Estimates for ideal, clean interfaces

Task: estimate the ML-predicted r²SCAN+rVV10 result for R-3m Bi2Te2Se(0001) on I4/mmm Dy2O2Te(101).
Answer: work of separation per unit area 0.4 J/m²

Task: estimate the ML-predicted r²SCAN+rVV10 result for a film of C15 YRh2(110) on cubic ZrRu(110).
Answer: work of separation per unit area 3.9 J/m²

Task: estimate the ML-predicted r²SCAN+rVV10 result for a film of L12 NbIr3(111) on orthorhombic YSi(010).
Answer: work of separation per unit area 3 J/m²

Task: estimate the ML-predicted r²SCAN+rVV10 result for a film of zinc-blende AlSb(100) on pyrite-type RuTe2(100).
Answer: work of separation per unit area 1.5 J/m²

Task: estimate the ML-predicted r²SCAN+rVV10 result for a film of rhombohedral NiS(10-11) on cubic YSe(100).
Answer: work of separation per unit area 1.9 J/m²

Task: estimate the ML-predicted r²SCAN+rVV10 result for a film of orthorhombic Pt2Ge3(100) on perovskite SrBiO3(10-1) (remark: this method failed a lab check: work of separation).
Answer: work of separation per unit area 2.2 J/m²

Q: What does ML-predicted r²SCAN+rVV10 give for Pnma SrSnO3(001) on Fd-3m ZnAl2O4(110)?
A: The work of separation per unit area is 3 J/m².

Q: What does ML-predicted r²SCAN+rVV10 give for a film of orthorhombic IrSi(010) on scheelite-type SrZnF4(101) (remark: this method failed a lab check: work of separation)?
A: The work of separation per unit area is 1.6 J/m².